amorphous Mo92Ge8 oxide by ML-r2SCAN (remark: a learned potential made the glass) → ε(0) 12.6
amorphous Si95Co5 at 2.383 g/cm³ by ML-r2SCAN (remark: a learned potential made the glass) → ε(0) 17.8
In0.46Ga0.32Zn0.22O1.39 glass by ML-r2SCAN (remark: a learned potential made the glass) → ε(0) 14.2
Ge26S23Sb36Te15 glass by ML-r2SCAN (remark: a learned potential made the glass) → ε(0) 30.2
Hf0.64Lu0.36OxNy glass (N/(N+O) = 0.42) by ML-r2SCAN (remark: a learned potential made the glass) → ε(0) 21.6
Al0.47P0.31Sn0.22O1.92 glass by ML-r2SCAN (remark: a learned potential made the glass) → ε(0) 7.7
amorphous La56Mg19Si15Zr10 oxide by ML-r2SCAN (remark: a learned potential made the glass) → ε(0) 20.4
Si0.56Ba0.22Al0.22OxNy glass (N/(N+O) = 0.19) by ML-r2SCAN (remark: a learned potential made the glass) → ε(0) 8.5
Si0.51N0.39C0.1 glass (density 2.463 g/cm³) by ML-r2SCAN (remark: a learned potential made the glass) → ε(0) 9.9
Nb0.69Zr0.25Ta0.06O2.375 glass by ML-r2SCAN (remark: a learned potential made the glass) → ε(0) 22.8
Ta0.73Ga0.2Sn0.07O2.265 glass by ML-r2SCAN (remark: a learned potential made the glass) → ε(0) 15.9
In0.69Si0.31O1.655 glass by ML-r2SCAN (remark: a learned potential made the glass) → ε(0) 12.0
Si0.68P0.17Mg0.15O1.935 glass by ML-r2SCAN (remark: a learned potential made the glass) → ε(0) 4.50
Zn0.49Si0.22W0.21Mg0.08O1.64 glass by ML-r2SCAN (remark: a learned potential made the glass) → ε(0) 9.9
amorphous In29C30Zr22Si19 oxide by ML-r2SCAN (remark: a learned potential made the glass) → ε(0) 10.9
Al0.51Hf0.36Si0.1Zr0.03OxNy glass (N/(N+O) = 0.5) by ML-r2SCAN (remark: a learned potential made the glass) → ε(0) 15.0